Formula, Theory, Result
tetragonal AgIn5Se8(001) grown on TiO2(101) (P42/mnm), ML-r2SCAN+rVV10 with HSE06 band edges, valence-band edge of AgIn5Se8 above that of TiO2 1.6 eV
I-43d Bi4Si3O12(110) on I-4 Cu2ZnSnS4(100), ML-r2SCAN+rVV10 with HSE06 band edges, valence-band edge of Bi4Si3O12 above that of Cu2ZnSnS4 -2.1 eV
rhombohedral AgScO2(01-12) grown on cubic LiBr(100), ML-r2SCAN+rVV10 with HSE06 band edges, valence-band edge of AgScO2 above that of LiBr 0.6 eV
tetragonal BaAu2O4(100) grown on trirutile Bi2MgO6(110), ML-r2SCAN+rVV10 with HSE06 band edges, valence-band edge of BaAu2O4 above that of Bi2MgO6 0.5 eV
tetragonal CuInSe2(110) grown on rhombohedral AlF3(11-20), ML-r2SCAN+rVV10 with HSE06 band edges, valence-band edge of CuInSe2 above that of AlF3 6.9 eV
P-3m1 La2O3(0001) on Fm-3m MgO(100), ML-r2SCAN+rVV10 with HSE06 band edges, valence-band edge of La2O3 above that of MgO 0.0 eV
orthorhombic AlGaN2(010) [wurtzite (10-10)] grown on pyroxene-type BiGaO3(001), ML-r2SCAN+rVV10 with HSE06 band edges, valence-band edge of AlGaN2 above that of BiGaO3 -0.1 eV
cubic C(111) grown on cubic Sc2O3(100), ML-r2SCAN+rVV10 with HSE06 band edges, valence-band edge of C above that of Sc2O3 1.2 eV
rhombohedral KYS2(0001) grown on cubic GeTe(100), ML-r2SCAN+rVV10 with HSE06 band edges, valence-band edge of KYS2 above that of GeTe 0.0 eV
orthorhombic InGaN2(100) [wurtzite (11-20)] grown on orthorhombic Sr2Ta2O7(010), ML-r2SCAN+rVV10 with HSE06 band edges, valence-band edge of InGaN2 above that of Sr2Ta2O7 2.8 eV
cubic BaS(100) grown on orthorhombic MgB4(100), ML-r2SCAN+rVV10 with HSE06 band edges, valence-band edge of BaS above that of MgB4 -2.8 eV
tetragonal Ca4As2O(001) grown on tetragonal GeO2(110), ML-r2SCAN+rVV10 with HSE06 band edges, valence-band edge of Ca4As2O above that of GeO2 3.5 eV
cubic K2O(111) grown on hexagonal InGaO3(11-20), ML-r2SCAN+rVV10 with HSE06 band edges, valence-band edge of K2O above that of InGaO3 1.6 eV
orthorhombic AlGaN2(010) [wurtzite (10-10)] grown on tetragonal AgGaS2(101), ML-r2SCAN+rVV10 with HSE06 band edges, valence-band edge of AlGaN2 above that of AgGaS2 -1.0 eV
orthorhombic Si2N2O(110) grown on β-NaN3(01-12), ML-r2SCAN+rVV10 with HSE06 band edges, valence-band edge of Si2N2O above that of NaN3 0.0 eV
β-SiB3(100) grown on cubic Si(111), ML-r2SCAN+rVV10 with HSE06 band edges, valence-band edge of SiB3 above that of Si -0.7 eV